Surrogate-model predictions

TbMg (111) on a WC (10-10) substrate was studied in ML-estimated r2SCAN+rVV10, where its work of separation (WoS) equals 3.3 J m-2.

fcc Co (111) on a BaBr2 (101) substrate was studied in ML-estimated r2SCAN+rVV10 (remark: this method failed a lab check: work of separation), where its work of separation (WoS) equals 0.6 J m-2.